Surrogate-model predictions for materials that may not exist (not calculations):

Formula	Space group	System	Method	Remark	Result
amorphous Zn79Bi21 oxide	-	-	ML-r2SCAN meta-GGA	a learned potential made the glass	total dielectric constant (electronic + ionic) 16.1
Ge/AlSb0.6875P0.3125 on Ge(110)	-	-	ML-HSE06 + spin-orbit coupling	this method failed a lab check	E_c(second layer) - E_c(first layer) -0.32 eV
orthorhombic InBaI3(121) surface	Pnma, no. 62	-	ML-r2SCAN meta-GGA	-	γ_surf 0.16 J/m2
tetragonal CuBO2	I-42d, no. 122	O vacancy (VO)	ML-HSE06 hybrid DFT	further charges may be stable	acceptor ionization energy (0/-1) 1.98 eV
tetragonal Ru2CuSc3	I4/mmm, no. 139	-	ML-r2SCAN meta-GGA	-	bulk modulus 128 GPa
tetragonal GaPd2Li(101) surface	I4/mmm, no. 139	-	ML-r²SCAN+rVV10	-	γ_surf 1.55 J/m2
Ca3Ag4Ge4	I-43m	-	ML-r2SCAN meta-GGA	without LO-TO splitting	highest Γ-point phonon frequency 240 cm-1
monoclinic In3TlBa2C2O11	C2/c, no. 15	-	ML-r2SCAN meta-GGA	-	ε_elec from r2SCAN 3.69
tetragonal ordered Hg0.5Cd0.5At2	P-4m2, no. 115	-	ML-r²SCAN+rVV10	-	electron band mass 0.122 mₑ
trigonal SnCaGe(10-12) surface	P-3m1, no. 164	-	ML-r2SCAN meta-GGA	-	work function 3.84 eV
Cr(110) in contact with RuSi(110)	-	-	ML-r²SCAN+rVV10	this method failed a lab check	work of separation (WoS) 4.32 J/m2
junction between β-Ga1.5Al0.5O3 and β-Al0.5In0.25Ga1.25O3 on a (010) β-Al0.25Ga1.75O3 substrate	-	-	an ML model of a dielectric-dependent hybrid + spin-orbit coupling	this method failed a lab check	E_v(first layer) - E_v(second layer) -0.04 eV
Pb2ZrTiO6(110) [I4mm] [perovskite (100)]/CaAl4O7(100) [C2/c] heterojunction	-	-	ML-r²SCAN+rVV10 with HSE06 band edges	-	E_v(film) - E_v(substrate) 1.13 eV
Cu2InAlTe4	I-42m	Pd on In's site	ML-r²SCAN+rVV10 with HSE06 band edges	further charges may be stable	acceptor ionization energy (0/-1) 0.40 eV
junction between InP and Ga0.25Al0.75Sb on a (001) InAs substrate	-	-	ML-HSE06 + spin-orbit coupling	this method failed a lab check	E_c(second layer) - E_c(first layer) 0.93 eV
orthorhombic ZnHf2Y4Sb4	Cmmm, no. 65	-	ML-r2SCAN meta-GGA	-	Drude plasma energy ħΩ_p 2.63 eV
GeO2-HfO2-La2O3 glass (molar ratio 44.7:37.6:17.6)	-	-	ML-r²SCAN+rVV10	a learned potential made the glass	ρ 6.49 g/cm^3
Ba3P4(010) [Fdd2]/AlF3(0001) [R-3c]	-	-	ML-r²SCAN+rVV10	this method failed a lab check	work of interfacial separation 1.10 J/m2
orthorhombic CeO4Hf(100) surface	Pmma, no. 51	-	ML-r²SCAN+rVV10	-	ionization energy 6.73 eV
cubic AlAgScY	F-43m, no. 216	-	ML-r²SCAN, quasi-harmonic to first order	-	r2SCAN-calculated average linear thermal expansivity at T = 300 K 13.1 ppm/°C
Ge(001) with an IrO2 overlayer	-	-	ML-r2SCAN meta-GGA	-	interfacial energy σ -1.27 J/m2
monoclinic Ga2Al2BaO7	Cm, no. 8	-	ML-r2SCAN meta-GGA	-	total (electronic + ionic) dielectric constant 9.4
orthorhombic Zn3IrLa	Cmcm, no. 63	neutral Zn vacancy (VZn), Zn-rich conditions	ML-r2SCAN meta-GGA	-	E_form 1.13 eV
Si0.84La0.16O1.4N0.35 glass	-	-	ML-r2SCAN meta-GGA	a learned potential made the glass	total dielectric constant (electronic + ionic) 7.8